The (10-10) face of Cr2VYCa3O9 (P63mc) was studied in ML-r2SCAN+U, where its filled surface-state position with respect to the VB maximum equals 0.282 eV.